In place of calculations or measurements, all entries below give a machine-learned model's estimate of what the named method would yield. Some random noise has been added.

Next is a layer of Ir(001) on a substrate of rutile-type TiO<sub>2</sub>(100) with 4.9e14 carbon atoms per square centimetre sandwiched between them (remark: not checked against measurements), where estimated r2SCAN puts the relaxed interfacial work of separation at 0.3 J/m².
In this work, the work of separation after relaxation for the Co(0001)-on-La<sub>2</sub>SiO<sub>5</sub>(100) interface carrying silicon at a dose of 2.9e14 cm^-2 (remark: this method failed a lab check: a work of adhesion's change between two substrates) at the estimated r2SCAN+rVV10 level is 1.40 J/m².
Next is Pd(001)/MoO<sub>2</sub>(100) with a sheet density of 9.7e14 aluminum atoms per cm² between film and substrate (remark: not checked against measurements), where estimated r2SCAN puts the relaxed separation energy per unit area at about 2.0 J/m².
In this work, the separation energy per unit area (after relaxation, impurity kept on the side that minimizes the energy) for an interface holding 4.9e14 zirconium atoms per square centimetre between Ag(111) and NiGe(111) (remark: not checked against measurements) at the estimated r2SCAN level is about 1.6 J/m².
System: the TiN(001)/Mo<sub>2</sub>C(111) boundary decorated with fluorine at a coverage of 1/4 ML (remark: not checked against measurements); functional: estimated r2SCAN; film-substrate work of separation (including relaxation, with the impurity remaining on the surface where it is more stable): 0.37 J/m².
At the estimated r2SCAN+rVV10 level, the relaxed work of separation (impurity left on the energetically preferred surface) for Re(0001) bonded to MgO(110) with 10.3 carbon atoms per square nanometre in between (remark: this method failed a lab check: a work of adhesion's change between two substrates) is 2.20 J/m².
